# ML estimates for possibly hypothetical materials

- LaRu3Rh2 (space group P6/mmm), (10-11) surface: ML-DFT (r2SCAN) work function Φ 3.9 eV
- FeNi2Ir2 (space group R-3m), (01-18) surface: ML-DFT (r2SCAN) work function Φ 5.0 eV
- RbAg2 (space group Fd-3m), (111) surface: ML-DFT (r2SCAN) work function Φ 2.0 eV
- BaHf4MnGa5Ir2 (105) (space group Immm): ML-DFT (r2SCAN) work function Φ 3.6 eV
- V4C3 (24-1) (space group C2/c): ML-DFT (r2SCAN) work function Φ 4.2 eV
- Rh3Ge (221) (space group Pm-3m): ML-DFT (r2SCAN) work function Φ 4.7 eV
- Rh5Pd6 (100) (space group Immm): ML-RPBE work function Φ 4.8 eV
- LiSc2Zn4Mg (112) (space group P4/mmm): ML-DFT-PBEsol work function Φ 3.9 eV
- GeIr4Te7 (space group R3), (0001) surface: ML-DFT (r2SCAN) work function Φ 4.7 eV
- TiVC3 (010) (space group Cmcm): ML-DFT-PBEsol work function Φ 4.6 eV
- Si8Ta (space group Cmcm), (061) surface: ML-DFT (r2SCAN) work function Φ 4.7 eV
- HfAlSi (151) (space group Cmcm): ML-DFT (r2SCAN) work function Φ 4.0 eV
- Zr2Mn (space group Cmcm), (041) surface: ML-DFT (r2SCAN) work function Φ 3.5 eV
- Mg2Al2Si2As (01-18) (space group R-3m): ML-r2SCAN+rVV10 work function Φ 4.1 eV
- Sc16IrC8 (space group P-3m1), (10-12) surface: ML-DFT (r2SCAN) work function Φ 3.2 eV
- YNi4Ir (100) (space group Pmma): ML-DFT-PBEsol work function Φ 4.3 eV
- Ti3N2Bi (0001) (space group P6_3/mmc): ML-DFT (r2SCAN) work function Φ 4.7 eV
- LaSb (space group Fm-3m), (110) surface: ML-r2SCAN+rVV10 work function Φ 3.8 eV
- Mn3Si2 (0001) (space group R-3): ML-DFT (r2SCAN) work function Φ 4.0 eV
- La5Sm2Rh (012) (space group P2_1/m): ML-DFT-PBEsol work function Φ 3.0 eV
- Ra5Ca10As3N6 (0001) (space group P3): ML-r2SCAN+rVV10 work function Φ 2.8 eV
- Ti3SiN4 (110) (space group Pm-3m): ML-DFT (r2SCAN) work function Φ 3.2 eV
- BaPdSnBi (space group Cmcm), (023) surface: ML-r2SCAN+rVV10 work function Φ 3.6 eV
- CsPtGa2 (01-11) (space group P-3m1): ML-r2SCAN+rVV10 work function Φ 2.7 eV